These calculated values have been blurred a little, so none is exact

Compound; Space group; Case; Method; Remark; Binding energy of the complex (positive means attraction) for Mg(In)⁰ + N(O)⁴⁺ -> (Mg(In)-N(O))⁴⁺ [eV]
bixbyite In2O3; Ia-3; Mg on In's site next to N on O's site; approximate HSE06; the host may rearrange around Mg_In–N_O(+4); 2.57